Surrogate-model predictions

Within ML-estimated r²SCAN, vacancy-mediated As diffusion on the O sublattice in Al2O3 (aluminium oxide) (R-3c, no. 167) (corundum, charge state -1) is found to have a migration barrier of 4.74 eV.
The Au-Ag pair (AuC–AgC) in cubic diamond (carbon) was studied in ML-predicted HSE, where its binding energy (positive if they attract) (Ag_C(+1) + Au_C(0) → Ag_C–Au_C(+1)) equals 5.95 eV.
Within ML-estimated HSE, Sc on Ge's site next to Sr on Ge's site in rutile GeO2 (P42/mnm) (remark: shallow levels aren't counted) is found to have a transition level above valence band (+2/+1) of 0.03 eV.
Diffusion of interstitial Be in Si (elemental silicon) (Fd-3m, no. 227) (diamond-cubic, charge state 0) was studied in ML-estimated r²SCAN, where its migration barrier equals 0.65 eV.
Within estimated r²SCAN, diffusion of interstitial Ru in MoS2 (molybdenum(IV) sulfide) (P63/mmc, no. 194) (bulk 2H, charge state +1) is found to have a migration barrier of 1.29 eV.
Within estimated HSE, the Ga-Ag pair (Ga(i)–Ag(Ga)) in alpha-gallium mononitride (remark: shallow levels aren't counted) is found to have a transition level above valence band (+2/+1) of 0.13 eV.
Within estimated HSE, the Hf-Ga pair (HfGa–GaAs) in cubic gallium monoarsenide (remark: shallow levels aren't counted) is found to have a transition level above valence band (+1/0) of 0.16 eV.
Within ML-predicted HSE, the Zr-In pair (ZrB–InB) in hexagonal boron nitride is found to have a binding energy (positive if they attract) (In_B(0) + Zr_B(0) → In_B–Zr_B(0)) of 0.68 eV.
Ti on Zr's site next to interstitial Li in monoclinic ZrO2 (P21/c) was studied in estimated HSE, where its binding energy (positive if they attract) (Ti_Zr(-1) + Li_i(+1) → Ti_Zr–Li_i(0)) equals 0.68 eV.
The Li-Cl pair (Li(i)–Cl(Ge)) in diamond-cubic germanium was studied in ML-predicted HSE (remark: shallow levels aren't counted), where its transition level above valence band (+2/+1) equals 0.27 eV.
The Zn-Sn pair (ZnAl–SnAl) in wurtzite aluminium nitride (P63mc, no. 186) was studied in surrogate HSE, where its binding energy (positive if they attract) (Fermi level at mid-gap) equals 0.59 eV.
The La-F pair (LaHf–FO) in ferroelectric orthorhombic hafnium dioxide was studied in estimated HSE (remark: shallow levels aren't counted), where its transition level above valence band (0/-2) equals 5.49 eV.
Within ML-estimated HSE, the O-F pair (ON–FO) in Si2N2O (disilicon dinitride oxide) (Cmc21, no. 36) is found to have a binding energy (positive if they attract) (F_O(-1) + O_N(-1) → F_O–O_N(-2)) of 0.28 eV.
Within ML-predicted HSE, the Ti-Si pair (TiW–SiS) in 2H-tungsten(IV) sulfide is found to have a binding energy (positive if they attract) (between neutral defects) of 0.51 eV.
The vacancy-Te pair (VMg–TeO) in periclase (magnesium monoxide) was studied in ML-estimated HSE (remark: shallow levels aren't counted), where its transition level below conduction band (0/-1) equals 3.92 eV.
The Zn-La pair (ZnZr–LaZr) in ordered Hf0.5Zr0.5O2 (Pc, no. 7) (compositionally ordered alloy) was studied in ML-estimated HSE, where its binding energy (positive if they attract) (Fermi level at the host's own trapped hole's level) equals 0.8 eV.